Estimated by a model fitted to DFT

| Formula | Symmetry | Case | Method | Remark | Result |
|---|---|---|---|---|---|
| 4H-SiC | - | nearest-neighbour pair of the F-on-C substitution and Cl occupying one C site | ML-estimated HSE06 | - | reaction energy gain for Cl_C(-1) + F_C(+1) → Cl_C–F_C(0) 1.86 eV |
| HfO2 | Pca21 | extra Li atom between lattice sites as a nearest neighbour of the C-on-O substitution | ML-estimated HSE06 | shallow levels aren't counted | +1/-1 ionization level above the VBM 2.91 eV |